Machine-learning estimates (not first-principles results):

| compound | symmetry | method | shear modulus [GPa] |
|---|---|---|---|
| trigonal SmGeDyO5 | #144 | ML-r²SCAN | 63 |